| compound | space group | method | remark | result |
|---|---|---|---|---|
| Pnma NiGe(001) on Pa-3 HgO2(100) | - | ML-r²SCAN+rVV10 | this method failed a lab check | interface separation energy 2.6 J m⁻² |
| Pd(001) on fluorite-structured ThO₂(110) | - | ML-r²SCAN+rVV10 with HSE06 band edges | - | φBn 3.7 eV |
| CsPCl₆ | R-3, no. 148 | ML-hybrid DFT (HSE06) | - | high-frequency dielectric constant 3.1 |
| a-Hf₀.₄₆Ta₀.₂₆Y₀.₂Ti₀.₀₈O₂.₀₃ | - | ML-r²SCAN with HSE06's shift | a learned potential made the glass; this method failed a lab check | estimated E_Tauc 4.6 eV |